Estimates, from a fitted model

For each compound: ML-estimated bandgap [eV]; ML-estimated atomic volume Ω [Å³ per atom]; ML-estimated shear modulus [gigapascals]
Na$_{2.82}$Tl$_{0.18}$VS$_{4}$: 2.01 23.1 9.6
HPtCuS3: 1.18 16.67 24.9
BaLa$_{2}$Ti$_{3}$S$_{10}$: 0.85 21.9 32.0
CsZn4Al5Te12: 2.40 31.4 16.0
CrB2Br2O11: 2.70 13.59 16.0
Sb$_{2}$Te$_{2.94}$Se$_{0.06}$: 0.28 31.8 18.1
I$\bar{4}$2m Zn$_{0.85}$Ga$_{2}$Mn$_{0.15}$Se$_{4}$: 2.32 24.1 25.2
CsNdGeS$_{4}$: 3.29 28.0 13.5
Cmmm La2Cl0.9Br0.1CN3: 3.26 18.24 28.6
CsTeCl$_{3}$: 2.32 33.8 7.0
TlSi$_{3}$Se$_{3}$: 1.70 25.1 13.0
InSe0.9S0.1: 1.33 28.1 15.7
In$_{0.1}$Ga$_{0.9}$Sb$_{0.92}$P$_{0.08}$: 0.68 28.3 32.2
InSnAsS: 0.60 24.8 20.3
K2Na2TiS4: 2.86 26.9 9.2
NaSc3SiS7: 2.38 19.81 29.5